KBa3Si5B7O24 in P3, (0001) surface, from the bulk band edges
functional: ML-r2SCAN
IP: 5.11 eV

LaGaO3 in Pnma, Zr on La's site, in the growth that favours it most
functional: ML-r²SCAN with HSE06 band edges
remark: further charges may be stable
defect formation energy with EF halfway between the VBM and CBM: 1.06 eV